{"formula": "Bi4In5Si", "sg": "P4/mmm", "xc": "ML-r²SCAN", "ε_2^inter(1.5 eV)": 39}
{"formula": "LuCo4Al8", "sg": "Cccm", "xc": "ML-r²SCAN", "ε_2^inter(1.5 eV)": 19}